Machine-learning estimates for known or invented materials:

We ran ML-r²SCAN+U on rhombohedral SrNi3(CS3)4 (R32, No. 155) and found that its modulus of rigidity (G) is 16.1 GPa.
We ran ML-r2SCAN on amorphous Ir86B14 (remark: a learned potential made the glass; the modulus is about 15% above a fully relaxed glass's) and found that its Young's modulus E is 170 GPa.
When monolayer ZrSe3 contacted by Pb(110) is calculated with ML-r²SCAN+rVV10, the unrelaxed interfacial cleavage energy is 0.79 J m⁻².
We ran ML-r²SCAN+rVV10 on rhombohedral HoSc3Ge12Se18 (R-3, No. 148) and found that its bulk modulus B0 is 42.1 GPa.
We ran ML-r²SCAN+rVV10 on cubic GeF4 (I-43m, No. 217) and found that its ΔEf is -2.54 eV atom⁻¹.
When TiVO3 (R3c) is calculated with ML-r²SCAN+U, the me* is 4.0 mₑ.
We ran ML-r²SCAN+rVV10 on 2L-IrSe2 (remark: this method failed a lab check) and found that its separation work is 0.612 J m⁻².
When rhombohedral Ca3B2Te6 (10-14) (R-3c, No. 167) is calculated with ML-r2SCAN, the VBM depth below vacuum is 5.17 eV.
We ran ML-r2SCAN on orthorhombic CaZrO3 (001) (Pnma, No. 62) (from the bulk band edges) and found that its VBM depth below vacuum is 6.30 eV.
We ran ML-r²SCAN+U on hexagonal Ge2Ni3O8 (P63mc, No. 186) and found that its ΔEf is -1.37 eV atom⁻¹.
We ran ML-r²SCAN+U on the (010) surface of MnWF6 (P-1) (from the bulk band edges) and found that its VBM depth below vacuum is 6.51 eV.
We ran ML-r2SCAN on tetragonal Na2ZnB6 (P4/mmm, No. 123) and found that its ΔEf is 0.03 eV atom⁻¹.